a-Y₂₃.₆Mg₁₂.₄Si₅.₄O₅₈.₆ was studied in an ML model of a learned potential, where its mass density ρm equals 4.3 g/cm3.
Within an ML model of a learned potential, amorphous Si24Te41Se35 is found to have a mass density ρm of 4.0 g/cm3.
Within an ML model of a learned potential, amorphous Ge58As12S30 is found to have a mass density ρm of 4.2 g/cm3.
Within an ML model of a learned potential, a-Si₁₅.₈Al₁₅.₈Y₅.₂O₆₃.₂ is found to have a mass density ρm of 2.9 g/cm3.
Within an ML model of a learned potential, amorphous Sb23Ga10S51Se16 is found to have a mass density ρm of 4.1 g/cm3.
amorphous Se72Ta28 oxynitride with 33% N was studied in an ML model of a learned potential, where its mass density ρm equals 4.9 g/cm3.
amorphous Sb13Se87 was studied in an ML model of a learned potential, where its mass density ρm equals 4.5 g/cm3.
Within an ML model of a learned potential, amorphous germanium-antimony-selenium-sulfur (40 at.% Ge, 12 at.% Sb, 31 at.% Se and 17 at.% S) is found to have a mass density ρm of 4.5 g/cm3.
Within an ML model of a learned potential, amorphous gallium-arsenic-tellurium (7 at.% Ga, 54 at.% As and 39 at.% Te) is found to have a mass density ρm of 5.2 g/cm3.
Within an ML model of a learned potential, amorphous gallium-silicon-tellurium-sulfur (18 at.% Ga, 9 at.% Si, 10 at.% Te and 63 at.% S) is found to have a mass density ρm of 2.9 g/cm3.
amorphous germanium-silicon-tellurium-selenium (7 at.% Ge, 18 at.% Si, 29 at.% Te and 46 at.% Se) was studied in an ML model of a learned potential, where its mass density ρm equals 4.0 g/cm3.
a-Ga₁₇.₇Ta₁₂.₈Al₇.₁O₄₈.₇N₁₃.₇ was studied in an ML model of a learned potential, where its mass density ρm equals 5.6 g/cm3.
Within an ML model of a learned potential, a-Si₂₄.₈Sr₁₂.₈O₆₂.₄ is found to have a mass density ρm of 3.1 g/cm3.
Within an ML model of a learned potential, amorphous As32Al18Ge7Se43 is found to have a mass density ρm of 4.2 g/cm3.
a-Sr₂₄.₃Si₁₉.₁O₄₄.₇N₁₁.₉ was studied in an ML model of a learned potential, where its mass density ρm equals 3.8 g/cm3.
a-Si₁₉.₉La₁₆.₇Al₃.₂O₄₁.₆N₁₈.₇ was studied in an ML model of a learned potential, where its mass density ρm equals 4.6 g/cm3.